compound, space group, system, theory, remark, result
AlAs/Al0.3125Ga0.6875As0.625P0.375 heterojunction (substrate: GaSb(001)), -, -, ML-HSE06 with spin–orbit coupling, this method failed a lab check, CBO (Al0.3125Ga0.6875As0.625P0.375 − AlAs) -0.1 eV
PbGaBrCl2, I41/amd, -, ML-r2SCAN+rVV10, -, hole effective mass 0.6 m_e
CaZn2, Fd-3m, -, ML-DFT (r2SCAN), -, formation energy from the elements -0.3 eV atom⁻¹
Zr21Al4Mo3N2O18, "C2/m, no. 12", -, ML-DFT (r2SCAN), -, shear modulus 112 GPa
AgCuZnSiS4, "I-4, no. 82", -, ML-r2SCAN+rVV10, -, shear modulus 28 GPa
ZnOsO4, "P2/c, no. 13", "Zn interstitial migration, ion charge: 2, path: the easiest", ML-r2SCAN on a learned potential's paths, -, activation barrier for hopping 0.5 eV
Ag2In2TeSe3, "C2, no. 5", Sr on the Ag site, ML-r2SCAN+rVV10 with HSE06 band edges, further charges may be stable, (0/+) donor level above the valence band 0.9 eV
Tm4TaNbSb2, Pmma, (211) surface, ML-r2SCAN+rVV10, -, surface energy 1.4 J m-2
SrCrN2, "Cmce, no. 64", "neutral vacancy on the N sublattice, N-rich growth conditions", ML-DFT (r2SCAN), -, formation enthalpy 2.4 eV
β-strontium imide, -, "O on the N site, Δμ at the growth limit of lowest defect ΔHf", ML-r2SCAN with HSE06 band edges, further charges may be stable, defect formation energy E^f for a mid-gap Fermi level 0.9 eV
SiAlOx glass (Si:Al = 85:15), -, -, ML-DFT (r2SCAN), a learned potential made the glass, static dielectric constant ε0 4.1
MgGa2SiN4, "I-42m, no. 121", "Li on the Mg site, Δμ at the growth limit of lowest defect ΔHf", ML-r2SCAN with HSE06 band edges, further charges may be stable, defect formation energy E^f for a mid-gap Fermi level 1.0 eV